Estimates, from a fitted model

Columns: ML-estimated transverse acoustic velocity [km/sec]; ML-estimated formation enthalpy [eV/atom]; ML-estimated thermal conductivity [W/(m K)]; ML-estimated average atomic volume [Å³]; ML-estimated highest Raman-active frequency [wavenumbers]
RbTl₂I₃ | 1.07 -0.95 0.313 42 97
Rb₂Zn₃SiAs₄ | 2.23 -0.46 1.56 24 380
Cu₀.₅Ag₀.₅InTe₂ | 1.68 -0.31 1.87 31 180
Mg₀.₉Sr₂.₁Al₂Si₃O₁₂ | 4.45 -3.39 3.00 11.1 1100
SnCl4 | 1.37 -1.07 1.25 32 400
Zr₁.₁₂Au₀.₂₄₅Ir₀.₇₃₅Sb₀.₉ | 2.38 -0.89 4.64 20 240
SrHo₂BeO₅ | 3.33 -3.58 2.08 12.2 840
Ni4Sb2.34Sn9.66 | 2.21 -0.21 34.1 22 210
TbSiO₂ | 3.27 -2.85 11.5 14.7 720
BeGa₂O₄ | 4.41 -2.52 13.2 9.2 870
F (Fm-3m, cubic) | 1.43 -0.16 2.83 15.2 1100
Cu0.1Ag0.9InTe2 (I-42d) | 1.55 -0.30 1.39 32 180
CuBSeS | 3.34 -0.35 5.2 15.6 670
Zr₀.₃₅Ti₀.₆₅ (P6₃/mmc, hexagonal) | 2.58 -0.04 16.3 19.7 220
MgH₄SeO₆ | 2.86 -1.39 1.82 10.1 3000
CuBiSe₂ (Fm-3m, cubic) | 1.63 -0.30 0.75 24 180
Cr₂C | 4.31 -0.16 10.1 9.6 650
PtB₄O₇ | 4.68 -2.26 18.5 8.3 1300
CuYbSO | 2.48 -2.07 2.38 14.9 470
Sc₅SnSe₅ | 2.90 -1.70 8.2 23 270
Ba₂CdSb₂ | 1.84 -0.95 0.82 37 150
Ta₂Ge | 2.71 -0.38 13.6 16.7 280
Cu2Al0.07Hf0.93Se3 (Imm2) | 1.84 -0.82 1.11 21 270
TlI₃ | 1.01 -0.34 0.444 41 150